Approximate values from a learned model

When CsKHg2F6 in C2/c is calculated with ML-r2SCAN, the estimated band gap is 2.38 eV.
We ran ML-r2SCAN+rVV10 on the (0001) surface of Li2TlSbCl6 in R-3 and found that its ionization energy is 6.09 eV.
We ran ML-r2SCAN on PrSr2Ga3 in P6/mmm and found that its bulk modulus is 40.9 GPa.
We ran ML-r2SCAN on SrLu2O4 in Cmcm, No. 63 and found that its electronic permittivity is 3.93.
When PtSi on top of amorphous HfO2 is calculated with ML-r2SCAN (remark: a learned potential made the glass; this method failed a lab check), the effective work function is 4.15 eV.
We ran ML-HSE06 on Rb2FeSe2 in Ibam, No. 72 and found that its electronic permittivity is 4.07.
We ran ML-r2SCAN+rVV10 on the (101) surface of Hf7CeO16 in I-4m2 and found that its surface energy is 1.56 J/m².
We ran ML-r2SCAN+rVV10 on ordered Bi2Te2.5Se0.5 in Cm, No. 8 (remark: without LO-TO splitting) and found that its highest zone-center phonon is 154 cm⁻¹.
We ran ML-HSE06 on CaGd2O4 in Pnma, No. 62 and found that its electronic permittivity is 3.85.
When the (100) face of Cs2LiAsS4 in P-42m, No. 111 is calculated with ML-r2SCAN+rVV10, the surface energy is 0.31 J/m².
We ran ML-r2SCAN with HSE06's shift on a-Sn-Si-Hf-In-O (cation ratio Sn:Si:Hf:In = 56:25:14:5) (remark: a learned potential made the glass; this method failed a lab check) and found that its estimated Tauc gap is 3.24 eV.
We ran ML-r2SCAN and r2SCAN+rVV10 on CaBr2·6H2O in P321, No. 150 and found that its static dielectric constant is 6.7.
When a BaSnO3/BaSn0.5Hf0.5O3 heterostructure grown on PrScO3(001) is calculated with an ML model of a dielectric-dependent hybrid + SOC (remark: this method failed a lab check), the hole barrier from the first layer into the second is -0.08 eV.
We ran ML-r2SCAN on LaMgZn4NiPt3 in R-3m, No. 166 and found that its bulk modulus is 118 GPa.
We ran ML-r2SCAN with hybrid band edges on the interface between amorphous Al0.8P0.2O1.7 and 4H-SiC (remark: a learned potential made the glass; this method failed a lab check) and found that its electron barrier is 1.73 eV.
When Pt2TiTa in Cmcm, No. 63 is calculated with ML-r2SCAN, the shear modulus is 85 GPa.